Q: What does ML-DFT-r2SCAN give for KMgAl3TiSi2O12 (C2) (at 300 K)?
A: The lattice thermal conductivity κ_pure of isotopically pure material is 3.7 W/mK.

Task: estimate the ML-DFT-r2SCAN result for ordered K0.5Na0.5Mg2InO4 (#2) (temp. 300 K).
Answer: lattice thermal conductivity κ_pure of isotopically pure material 7.8 W/mK

Task: estimate the ML-DFT-r2SCAN result for Mg3ZnCd2Se2S4 (#160).
Answer: lattice contribution to the thermal conductivity at 300 K (directional average, single isotope per element, r2SCAN + BTE) 8.4 W/mK

Q: What does ML-DFT-r2SCAN give for RbKHgF6 (#156) (temp. 300 K)?
A: The lattice thermal conductivity κ_pure of isotopically pure material is 0.71 W/mK.

Task: estimate the ML-r²SCAN+rVV10 result for Al4In2Se3S6 (#44) (temp. 300 K).
Answer: lattice thermal conductivity κ_pure of isotopically pure material 5.5 W/mK

Task: estimate the ML-DFT-r2SCAN result for BaMgO2 (#62) (temp. 300 K).
Answer: lattice thermal conductivity κ_pure of isotopically pure material 4.9 W/mK

Task: estimate the ML-DFT-r2SCAN result for Ra3Pt2Se9 (#167) (temp. 300 K).
Answer: lattice thermal conductivity κ_pure of isotopically pure material 0.77 W/mK

Task: estimate the ML-DFT-r2SCAN result for Li2AlBTe4 (#82) (temp. 300 K).
Answer: lattice thermal conductivity κ_pure of isotopically pure material 5.9 W/mK

Task: estimate the ML-DFT-r2SCAN result for NaLuS2 (#166) (temp. 300 K).
Answer: lattice thermal conductivity κ_pure of isotopically pure material 4.7 W/mK

Task: estimate the ML-DFT-r2SCAN result for YNb7O19 (#188).
Answer: lattice contribution to the thermal conductivity at 300 K (directional average, single isotope per element, r2SCAN + BTE) 1.73 W/mK

Q: What does ML-DFT-r2SCAN give for BCuO2 (P3)?
A: The lattice contribution to the thermal conductivity at 300 K (directional average, single isotope per element, r2SCAN + BTE) is 3.3 W/mK.

Q: What does ML-DFT-r2SCAN give for GaTi2SiN5 (#11)?
A: The lattice contribution to the thermal conductivity at 300 K (directional average, single isotope per element, r2SCAN + BTE) is 15.4 W/mK.

Task: estimate the ML-DFT-r2SCAN result for Cu3NbSe2S2 (#35) (temp. 300 K).
Answer: lattice thermal conductivity κ_pure of isotopically pure material 5.4 W/mK

Q: What does ML-DFT-r2SCAN give for LaNd2Ta3Ti3N12 (#61)?
A: The lattice contribution to the thermal conductivity at 300 K (directional average, single isotope per element, r2SCAN + BTE) is 2.54 W/mK.

Task: estimate the ML-DFT-r2SCAN result for Ba2OSe (#36) (temp. 300 K).
Answer: lattice thermal conductivity κ_pure of isotopically pure material 1.67 W/mK

Q: What does ML-DFT-r2SCAN give for PbBiO2I (Cmcm) (at 300 K)?
A: The lattice thermal conductivity κ_pure of isotopically pure material is 2.11 W/mK.

Task: estimate the ML-DFT-r2SCAN result for SrAs2O6 (#193).
Answer: lattice contribution to the thermal conductivity at 300 K (directional average, single isotope per element, r2SCAN + BTE) 15.7 W/mK

Q: What does ML-DFT-r2SCAN give for CdSiAsP (#24) (temp. 300 K)?
A: The lattice thermal conductivity κ_pure of isotopically pure material is 8.8 W/mK.

Q: What does ML-r²SCAN+U give for Sr2Mn(BO3)2 (#166) (temp. 300 K)?
A: The lattice thermal conductivity κ_pure of isotopically pure material is 2.02 W/mK.

Q: What does ML-DFT-r2SCAN give for BaRa3O4 (#148) (temperature: 300)?
A: The lattice contribution to the thermal conductivity at 300 K (directional average, single isotope per element, r2SCAN + BTE) is 1.36 W/mK.

Task: estimate the ML-DFT-r2SCAN result for CuGa2PN4 (#31) (temp. 300 K).
Answer: lattice thermal conductivity κ_pure of isotopically pure material 34 W/mK

Task: estimate the ML-DFT-r2SCAN result for LiAlO2 (#166) (temperature: 300).
Answer: lattice contribution to the thermal conductivity at 300 K (directional average, single isotope per element, r2SCAN + BTE) 25.2 W/mK

Task: estimate the ML-r²SCAN+rVV10 result for Mg4ReIn8Sn3As16 (#15) (temperature: 300).
Answer: lattice contribution to the thermal conductivity at 300 K (directional average, single isotope per element, r2SCAN + BTE) 5.3 W/mK

Task: estimate the ML-r²SCAN+rVV10 result for C34H26 (#2) (temperature: 300).
Answer: lattice contribution to the thermal conductivity at 300 K (directional average, single isotope per element, r2SCAN + BTE) 2.12 W/mK

Task: estimate the ML-DFT-r2SCAN result for ordered CuIn0.5Al0.5O2 (#164).
Answer: lattice contribution to the thermal conductivity at 300 K (directional average, single isotope per element, r2SCAN + BTE) 16.2 W/mK

Task: estimate the ML-DFT-r2SCAN result for Cs4GaAlBi4 (P21/m) (temperature: 300).
Answer: lattice contribution to the thermal conductivity at 300 K (directional average, single isotope per element, r2SCAN + BTE) 0.253 W/mK

Task: estimate the ML-r²SCAN+rVV10 result for PbO (#160).
Answer: lattice contribution to the thermal conductivity at 300 K (directional average, single isotope per element, r2SCAN + BTE) 4.6 W/mK

Q: What does ML-DFT-r2SCAN give for Cd4Ge2O7(O3) (#44)?
A: The lattice contribution to the thermal conductivity at 300 K (directional average, single isotope per element, r2SCAN + BTE) is 1.13 W/mK.

Task: estimate the ML-r²SCAN+U result for ScGaCr2O6 (#146) (temp. 300 K).
Answer: lattice thermal conductivity κ_pure of isotopically pure material 15.2 W/mK

Q: What does ML-DFT-r2SCAN give for Sr2ScTaO6 (P21/c)?
A: The lattice contribution to the thermal conductivity at 300 K (directional average, single isotope per element, r2SCAN + BTE) is 3.4 W/mK.

Task: estimate the ML-r²SCAN+rVV10 result for Sn3Ge20Ru9S48 (#9) (temp. 300 K).
Answer: lattice thermal conductivity κ_pure of isotopically pure material 2.24 W/mK

Task: estimate the ML-DFT-r2SCAN result for CrNiCaF7 (#52) (temp. 300 K).
Answer: lattice thermal conductivity κ_pure of isotopically pure material 2.29 W/mK